Calculated results with some random noise added

β-Si3N4, silicon-on-nitrogen antisite defect neighboring an oxygen substitutional on nitrogen; approximate DFT-HSE06 (remark: the host may rearrange around O_N(0)); pairing energy (neutral defects, positive means attraction): 1.5 eV
2H-AlN, germanium substitutional on aluminum neighboring a beryllium substitutional on aluminum; approximate DFT-HSE06; (0/-2) transition level above the valence band: 5 eV